Estimates from a network trained on simulations for real and hypothetical materials:

According to ML-r2SCAN+rVV10, TlLu5Te8 (I-4) has a bulk modulus divided by modulus of rigidity of 1.9.

At the ML-r²SCAN level, Zn2Pt5SiB2 (P4/mbm) shows an imaginary dielectric function ε_2 (interband only) at 1 eV of 31.

According to ML-r2SCAN+rVV10, a (111) slab of MnZn4Se5 (Cm) has a predicted surface gap of 1.8 eV.

At the ML-r²SCAN level, Se3Sn (P4/mmm) shows a D(E_F) of 0.35 per eV per atom.